According to ML-DFT-r2SCAN, Ga7ZnLa2 (space group P-4m2, No. 115) has a 44 component of the elastic stiffness tensor in Voigt notation of 43.1 GPa.
According to ML-DFT-r2SCAN, Ho2Rh4ZnGa3 (space group P-4m2) has a 44 component of the elastic stiffness tensor in Voigt notation of 29.2 GPa.
According to ML-DFT-r2SCAN, LaRuGe (space group P4/nmm) has a 44 component of the elastic stiffness tensor in Voigt notation of 23.4 GPa.
According to ML-DFT-r2SCAN, Mo9Ni2Cu7Mn8 (space group R-3m, No. 166) has a 44 component of the elastic stiffness tensor in Voigt notation of 67.3 GPa.
At the ML-DFT-r2SCAN level, PtGa6CrTi2Zr (space group Cmcm, No. 63) shows a 44 component of the elastic stiffness tensor in Voigt notation of 72.2 GPa.
At the ML-r2SCAN+U and HSE06 level, Sc2Sr2O5 (space group Pnma, No. 62) shows a 44 component of the elastic stiffness tensor in Voigt notation of 59.4 GPa.
According to ML-r2SCAN+U, Ti2FeNiO6 (space group P1, No. 1) has a 44 component of the elastic stiffness tensor in Voigt notation of 67.7 GPa.
At the ML-r2SCAN+rVV10 level, BBi2 (space group I4/mmm, No. 139) shows a 44 component of the elastic stiffness tensor in Voigt notation of 3.0 GPa.
According to ML-DFT-r2SCAN, SnZrW4 (space group F-43m) has a 44 component of the elastic stiffness tensor in Voigt notation of 97.6 GPa.
At the ML-DFT-r2SCAN level, Ni3Ti2Si (space group R-3m, No. 166) shows a 44 component of the elastic stiffness tensor in Voigt notation of 96.3 GPa.
At the ML-DFT-r2SCAN level, La3Mg3PdHg2 (space group P-62m) shows a 44 component of the elastic stiffness tensor in Voigt notation of 29.2 GPa.
At the ML-DFT-r2SCAN level, Fe3Mg3Ca2 (space group Pmmm, No. 47) shows a 44 component of the elastic stiffness tensor in Voigt notation of 33.5 GPa.
According to ML-DFT-r2SCAN, Ge3InO3 (space group C2/m, No. 12) has a 44 component of the elastic stiffness tensor in Voigt notation of 24.0 GPa.
At the ML-r2SCAN+rVV10 level, VBS3 (space group P4/mbm) shows a 44 component of the elastic stiffness tensor in Voigt notation of 19.3 GPa.
At the ML-DFT-r2SCAN level, TiMn4N4 (space group P-43m, No. 215) shows a 44 component of the elastic stiffness tensor in Voigt notation of 71.3 GPa.
According to ML-DFT-r2SCAN, Ti8C4N3 (space group C2/m, No. 12) has a 44 component of the elastic stiffness tensor in Voigt notation of 176.8 GPa.
At the ML-DFT-r2SCAN level, Mg2Ca2Fe (space group P21/m, No. 11) shows a 44 component of the elastic stiffness tensor in Voigt notation of 20.3 GPa.
At the ML-DFT-r2SCAN level, Tm2LiNaS2O2 (space group P21/c, No. 14) shows a 44 component of the elastic stiffness tensor in Voigt notation of 42.3 GPa.
At the ML-DFT-r2SCAN level, AlSnPd (space group F-43m, No. 216) shows a 44 component of the elastic stiffness tensor in Voigt notation of 37.3 GPa.
According to ML-DFT-r2SCAN, SnTm2O4S (space group Cmce, No. 64) has a 44 component of the elastic stiffness tensor in Voigt notation of 46.4 GPa.
At the ML-DFT-r2SCAN level, PdLa10 (space group C2/m, No. 12) shows a 44 component of the elastic stiffness tensor in Voigt notation of 16.4 GPa.
At the ML-DFT-r2SCAN level, CoSc12Sr5Ge4 (space group I4/mcm, No. 140) shows a 44 component of the elastic stiffness tensor in Voigt notation of 26.1 GPa.
According to ML-DFT-r2SCAN, Ga4ZnNi (space group I4/mcm, No. 140) has a 44 component of the elastic stiffness tensor in Voigt notation of 34.3 GPa.
At the ML-DFT-r2SCAN level, SrGe3V2 (space group Imma, No. 74) shows a 44 component of the elastic stiffness tensor in Voigt notation of 57.8 GPa.